Properties predicted by machine learning for possibly hypothetical materials (not first-principles results)

When CoNbB₂ (No. 62) is calculated with ML-r²SCAN, the imaginary part of the dielectric constant due to interband transitions at 5 eV is 11.7.